{"formula": "amorphous Sb20Ge21Al18Se41", "xc": "an ML model of a learned potential", "volumetric mass density [g cm⁻³]": 4.65}
{"formula": "amorphous S82Sc18 oxide", "xc": "an ML model of a learned potential", "volumetric mass density [g cm⁻³]": 2.94}
{"formula": "a-Ta16.3Si12.6Mg7.2O45.4N18.5", "xc": "an ML model of a learned potential", "volumetric mass density [g cm⁻³]": 5.45}
{"formula": "a-W-Al-La-Si-O (cation ratio W:Al:La:Si = 59:25:11:5)", "xc": "an ML model of a learned potential", "volumetric mass density [g cm⁻³]": 4.50}
{"formula": "a-Si-Al-Ta-O (cation ratio Si:Al:Ta = 57:31:12)", "xc": "an ML model of a learned potential", "volumetric mass density [g cm⁻³]": 2.95}
{"formula": "amorphous Ge16Se21As10Te53", "xc": "an ML model of a learned potential", "volumetric mass density [g cm⁻³]": 5.00}
{"formula": "amorphous Sb13Ge3Ga67Te17", "xc": "an ML model of a learned potential", "volumetric mass density [g cm⁻³]": 5.14}
{"formula": "a-Si27.7Sr9.2O59.9N3.2", "xc": "an ML model of a learned potential", "volumetric mass density [g cm⁻³]": 2.89}